Estimates, from a fitted model

Columns: ML-estimated ion-clamped dielectric constant; ML-estimated highest zone-centre phonon frequency [cm⁻¹]; ML-estimated forbidden gap [electron-volts]; ML-estimated bulk modulus [GPa]
thulium iron phosphide (TmFe4P12) = 19.9 507 0.23 154
Rb$_3$BrO = 2.73 221 2.50 19.1
SbAlPdO$_6$ = 5.4 775 2.13 205
Pb$_{1.83}$Mg$_{0.13}$Nb$_{1.87}$O$_{6.39}$ = 5.8 869 3.42 90
Dy2Zr0.12Ti1.88O7 = 5.0 785 3.61 198
Sr$_{0.51}$Ca$_{0.49}$RuO$_3$ = 8.4 669 0.46 176
KCr$_4$N$_{10}$ = 8.4 1173 1.10 116
Pb$_{1.83}$Mg$_{0.1}$Ta$_{1.9}$S$_{6.39}$ = 10.8 414 0.93 44.4
Pb$_{0.23}$Sn$_{0.77}$Te = 45.1 42.7 0.06 39.9
Zn0.22Fe0.78O = 5.3 498 1.81 148
Sc3BiSe4Te = 11.7 261 0.62 53
Hf$_2$S(SbS$_4$)$_2$ = 7.7 395 1.73 28.7
Pb1.83Mg0.06Nb1.94O6.39 = 5.8 863 3.34 91
Al$_{1.974}$Cu$_{0.026}$O$_3$ = 2.95 797 5.29 237
I4/mmm Ba2CuCl2O2 = 4.38 481 2.07 56
Cd0.6Mg0.4I2 = 4.56 229 3.50 19.0